Calculated results with some random noise added

alpha-quartz SiO2 [P3221], nearest-neighbour configuration of Sn on the Si sublattice and As substituting for Si
functional: approximate HSE06
binding energy (positive if they attract) (As_Si(+1) + Sn_Si(0) → As_Si–Sn_Si(+1)): -0.23 eV

rutile TiO2 [P42/mnm], niobium in place of one titanium atom paired with a vacant titanium site
functional: approximate HSE06
remark: sensitive to the host's soft mode
binding energy (positive if they attract) (Nb_Ti(+1) + v_Ti(-4) → Nb_Ti–v_Ti(-3)): 0.18 eV

hexagonal La2O3, N_O substitution next to a Sr_La substitution
functional: approximate HSE06
remark: N_O(+4) may not be converged
binding energy (positive if they attract) (N_O(+4) + Sr_La(-1) → N_O–Sr_La(+3)): 0.64 eV

argutite (GeO2), Sb occupying one Ge site in the first coordination shell of Ga occupying one Ge site
functional: approximate HSE06
binding energy of the neutral pair: 3.98 eV

monoclinic HfO2, Sn_Hf-N_i complex
functional: approximate HSE06
remark: N_i can rearrange into a lower defect
binding energy of the neutral pair: 0.05 eV

HfZrO4 [Pc], Y_Zr substitutional defect adjacent to substitutional Sc on the Hf site, an ordered alloy
functional: approximate HSE06
remark: the host may rearrange around Sc_Hf–Y_Zr(+2); the host may rearrange around Sc_Hf(+1); the host may rearrange around Y_Zr(+1)
binding energy (positive if they attract) (Sc_Hf(+1) + Y_Zr(+1) → Sc_Hf–Y_Zr(+2)): 1.14 eV

rutile SnO2 [P42/mnm], Nb on Sn's site next to Zn on Sn's site
functional: approximate HSE06
binding energy for Nb_Sn(+1) + Zn_Sn(-1) → Nb_Sn–Zn_Sn(0): 1 eV

2H-WSe2, complex of nitrogen on the selenium site and substitutional nitrogen on the selenium sublattice
functional: approximate HSE06
remark: N_Se–N_Se(-2) has its parts in two layers
binding energy for E_F pinned at mid-gap: -0.26 eV

alpha-Al2O3 [R-3c], C on Al's site next to Zn on Al's site
functional: approximate HSE06
remark: C_Al–Zn_Al(-3) has rearranged away from the named sites; the host may rearrange around C_Al–Zn_Al(-3); the host may rearrange around C_Al(-2)
fixed-charge binding energy (q = -3): 0.45 eV

rhombohedral LaAlO3, V_O-H_i pair
functional: approximate HSE06
binding energy (positive if they attract) (v_O(+2) + H_i(+1) → v_O–H_i(+3)): -0.07 eV

germanium, S_Ge-F_i complex
functional: approximate HSE06
energy gain upon S_Ge(+2) + F_i(-1) → S_Ge–F_i(+1): 0.96 eV

4H-SiC, nearest-neighbour configuration of Cl substituting for C and the F interstitial
functional: approximate HSE06
stabilization energy of the pair in Cl_C(+1) + F_i(-1) → Cl_C–F_i(0): 1.16 eV

bromellite (BeO), substitutional Li on the Be site immediately neighbouring Li substituting for Be
functional: approximate HSE06
binding energy (positive if they attract) (between neutral defects): 0.33 eV

zinc-blende GaSb [F-43m], Zn_Ga-V_Sb pair
functional: approximate HSE06
remark: v_Sb can rearrange into a lower defect
binding energy in the neutral charge state: 1.27 eV

zinc-blende BN, C_N substitution paired with carbon substituting for nitrogen
functional: approximate HSE06
binding energy (attraction positive) for C_N(0) + C_N(+1) → C_N–C_N(+1): 1.28 eV

C [Fd-3m], C vacancy next to Si on the C sublattice
functional: approximate HSE06
binding energy of the complex formed via Si_C(0) + v_C(0) → Si_C–v_C(0): 4.82 eV

wurtzite AlN [P63mc], Be substituting for Al next to S on the N sublattice
functional: approximate HSE06
stabilization energy of the pair in Be_Al(0) + S_N(+1) → Be_Al–S_N(+1): 0.62 eV

monoclinic ZrO2 [P21/c], Cl_O-La_Zr complex
functional: approximate HSE06
binding energy of the pair in charge state 0: 0.83 eV

InGaZnO4 [P2/m], Sn substituting for Ga paired with Sn in place of one Ga atom, an ordered alloy
functional: approximate HSE06
binding energy with pair and constituents neutral: -0.31 eV

bulk 2H-MoS2, nearest-neighbour configuration of H at an interstitial site and Ta occupying one Mo site
functional: approximate HSE06
binding energy (positive if they attract) (Ta_Mo(-1) + H_i(+1) → Ta_Mo–H_i(0)): 0.79 eV

bixbyite In2O3, N_O-Zr_In pair
functional: approximate HSE06
remark: N_O–Zr_In(+5) may not be converged; N_O(+5) may not be converged
binding energy evaluated at the host's own trapped hole's level: -1.26 eV

beta-Ga2O3 [C2/m], nearest-neighbor pair of F on the O site and C replacing an O atom
functional: approximate HSE06
charge-neutral pair binding energy: 1.34 eV

diamond cubic Si [Fd-3m], Au on Si's site next to Se on Si's site
functional: approximate HSE06
binding energy at E_F = mid-gap: 1.92 eV

β-Si3N4, Ge on Si's site next to Si on N's site
functional: approximate HSE06
remark: Ge_Si–Si_N can rearrange into a lower defect
complex binding energy with E_F at the valence band's top: 2.95 eV

cubic Sc2O3 [Ia-3], F-on-O substitution with a single H interstitial as its nearest neighbour
functional: approximate HSE06
reaction energy gain for F_O(+1) + H_i(+1) → F_O–H_i(+2): 0.34 eV

zinc-blende GaAs [F-43m], complex of a copper atom occupying a gallium site and a S_As substitution
functional: approximate HSE06
E_B (neutral): 1.36 eV

wurtzite GaN, Zn on Ga's site next to interstitial Ga
functional: approximate HSE06
remark: Zn_Ga–Ga_i(0) has rearranged away from the named sites
binding energy of the complex formed via Zn_Ga(-1) + Ga_i(+1) → Zn_Ga–Ga_i(0): 1.32 eV

zinc-blende AlAs, Te on As's site next to a vacancy of As
functional: approximate HSE06
remark: the host may rearrange around Te_As–v_As(-1); Te_As–v_As can rearrange into a lower defect
energy released by the reaction Te_As(+1) + v_As(-1) + e⁻ → Te_As–v_As(-1): 1.24 eV

zircon-type ZrSiO4, P atom occupying a Si site next to the Zr vacancy
functional: approximate HSE06
remark: the host may rearrange around P_Si–v_Zr(+1); P_Si–v_Zr can rearrange into a lower defect; the host may rearrange around v_Zr(0)
complex binding energy, P_Si(+1) + v_Zr(0) → P_Si–v_Zr(+1): 0.32 eV

SiGe, ordered as zinc blende (the real alloy is random), C_Si-V_Ge complex
functional: approximate HSE06
remark: C_Si–v_Ge(0) can rearrange into a lower defect; C_Si(0) can rearrange into a lower defect; v_Ge(0) can rearrange into a lower defect
charge-conserving binding energy for C_Si(0) + v_Ge(0) → C_Si–v_Ge(0): 0.46 eV